A fitted model's guesses for possibly hypothetical materials

Within ML-r2SCAN+rVV10, amorphous Ni60Si40 oxide (remark: a learned potential made the glass) is found to have an elastic modulus of 83 GPa.
Within ML-r2SCAN+rVV10, amorphous S₀.₄₅Ge₀.₃₂Sb₀.₂₃ (remark: a learned potential made the glass) is found to have an elastic modulus of 29.9 GPa.
amorphous S₀.₅₆Ge₀.₂₅Te₀.₁₉ was studied in ML-r2SCAN+rVV10 (remark: a learned potential made the glass), where its elastic modulus equals 15.2 GPa.
amorphous Hf₀.₉₆Pd₀.₀₄ (2.519 g/cm3) was studied in ML-r2SCAN+rVV10 (remark: a learned potential made the glass), where its elastic modulus equals 94 GPa.
Within ML-r2SCAN+rVV10, amorphous Te₀.₃₂As₀.₂₈Se₀.₂₂W₀.₁₈ (remark: a learned potential made the glass) is found to have an elastic modulus of 27.2 GPa.
amorphous Ta68Y32 oxide was studied in ML-r2SCAN+rVV10 (remark: a learned potential made the glass), where its elastic modulus equals 99 GPa.
amorphous Ge₀.₅Se₀.₂₉Te₀.₂₁ was studied in ML-r2SCAN+rVV10 (remark: a learned potential made the glass), where its elastic modulus equals 30.1 GPa.
amorphous Pd₀.₇₅B₀.₁₅Ni₀.₁ was studied in ML-r2SCAN (remark: a learned potential made the glass; the modulus is about 15% above a fully relaxed glass's), where its elastic modulus equals 82 GPa.
amorphous Ta91Al9 oxide was studied in ML-r2SCAN+rVV10 (remark: a learned potential made the glass), where its elastic modulus equals 91 GPa.
amorphous Te₀.₄₇S₀.₃Zn₀.₂₃ was studied in ML-r2SCAN+rVV10 (remark: a learned potential made the glass), where its elastic modulus equals 25.8 GPa.
amorphous Fe₀.₆P₀.₂₆Hf₀.₁Cr₀.₀₄ was studied in ML-r2SCAN (remark: a learned potential made the glass; the modulus is about 15% above a fully relaxed glass's), where its elastic modulus equals 145 GPa.
amorphous Hf59La20Si11Al10 oxynitride with 71% N was studied in ML-r2SCAN+rVV10 (remark: a learned potential made the glass), where its elastic modulus equals 140 GPa.